Output of a DFT surrogate for real and hypothetical materials:

Ra5Ti5O13Cl (C2/m) was studied in ML-r2SCAN+U, where its dE_g/dP equals -10 meV/GPa.
BaSrH4 (Amm2) was studied in ML-r2SCAN meta-GGA, where its dE_g/dP equals -24 meV/GPa.
SmAg2ScO4 (P-3m1) was studied in ML-r2SCAN meta-GGA (remark: 4f levels left out), where its dE_g/dP equals 19 meV/GPa.
TlYN2 (R-3m) was studied in ML-r2SCAN+rVV10, where its dE_g/dP equals 19 meV/GPa.
RbLuO2 (R-3m) was studied in ML-r2SCAN meta-GGA, where its dE_g/dP equals 5 meV/GPa.
In2SiGeO7 (F23) was studied in ML-r2SCAN meta-GGA, where its dE_g/dP equals 49 meV/GPa.
Ag2MnGeS4 (Pmn2_1) was studied in ML-r2SCAN meta-GGA, where its dE_g/dP equals 34 meV/GPa.
Within ML-r2SCAN meta-GGA, LiZrPtAl (P-3c1) is found to have a dE_g/dP of 7 meV/GPa.
Within ML-r2SCAN+rVV10, C8H6N2O4 (C222_1) is found to have a dE_g/dP of -129 meV/GPa.
Within ML-r2SCAN meta-GGA, ThSnSrO5 (C2/c) is found to have a dE_g/dP of 42 meV/GPa.
TlCaCl3 (Pm-3m) was studied in ML-r2SCAN+rVV10, where its dE_g/dP equals -29 meV/GPa.
Sr2Y2O5 (P4/mmm) was studied in ML-r2SCAN meta-GGA, where its dE_g/dP equals 11 meV/GPa.